formula & space group & case & theory & remark & result \\
\hline
Li4SiS4 & Pnma & - & ML-DFT (r2SCAN) & without LO-TO splitting & highest zone-center phonon frequency 578 cm⁻¹ \\
Al & P63/mmc & dilute solid solution of barium & ML-DFT (r2SCAN) & - & heat of solution from its element 2.8 eV \\
Ti4Y2Ca2O13 & C2/c & - & ML-DFT (r2SCAN) & - & formation energy -3.5 eV per atom \\
PaCr8Si7GeAs7O48 & Cmm2 & - & ML-hybrid DFT (HSE06) & - & formation energy -2.1 eV per atom \\
Cu2In3CrV8Zr2O30 & P-1 & - & ML-r2SCAN+U & - & hole mass 17 m_e \\
glassy Se57Sn32Sc11 & - & - & ML-r2SCAN+rVV10 & a learned potential made the glass & density 5.1 g/cm³ \\
Ti3Y2O7S2 & Cmc21 & - & ML-r2SCAN+U & - & shear modulus 57 GPa \\
Ta & Im-3m & dilute solid solution of molybdenum & ML-DFT (r2SCAN) & - & heat of solution from its element -0.3 eV \\